Q: What does ML-r²SCAN give for a (011) slab of orthorhombic Sc2CdS4 [Imma, orthorhombic]?
A: The ionization potential is 5.49 eV.